| formula | space group | method | L* |
|---|---|---|---|
| rhombohedral Ag3Rh4TiLa2 | R-3m | ML-r²SCAN | 80 |
| MgPt3Cu2 | Cmmm | ML-r²SCAN | 81 |
| rhombohedral RhNi6ScCa | R-3m | ML-r²SCAN | 82 |
| Zn2Sn5Si5 | C2/m | ML-r²SCAN | 78 |
| tetragonal Cu4Ag2Sr | I4/mcm | ML-r²SCAN | 82 |
| tetragonal Rh2VNb5 | P-4m2 | ML-r²SCAN | 86 |
| orthorhombic La4SrAs5 | Immm | ML-r²SCAN+rVV10 | 59 |
| Hf3SiC4 | Pm-3m | ML-r²SCAN | 73 |
| tetragonal Zn2AuCaGe | I4mm | ML-r²SCAN | 77 |
| tetragonal SnSrGe3 | I4mm | ML-r²SCAN | 81 |
| orthorhombic In3La2 | Fdd2 | ML-r²SCAN | 78 |
| orthorhombic Zn7Ni5Sc | Imm2 | ML-r²SCAN | 81 |
| tetragonal Pd4AlSc5 | P4/mmm | ML-r²SCAN | 74 |
| hexagonal Mo4SiAlN2 | P-6m2 | ML-r²SCAN | 78 |
| orthorhombic Ge5YPd6 | Immm | ML-r²SCAN | 80 |
| tetragonal AuCu4La2Si3 | P-4m2 | ML-r²SCAN | 76 |